ML estimates for possibly hypothetical materials.

crystal  method  remark  electron barrier from the first layer into the second [eV]
GaAs₁₋ₓSbₓ (x = 0.5)/In₀.₃₁₂₅Al₀.₅Ga₀.₁₈₇₅As, coherently strained to (110)-oriented GaP  ML-HSE06 with spin–orbit coupling  this method failed a lab check  0.03
Si₁₋ₓGeₓ (x = 0.9375)/Si₁₋ₓGeₓ (x = 0.40625), coherently strained to (110)-oriented Si  ML-HSE06 with spin–orbit coupling  this method failed a lab check  -0.06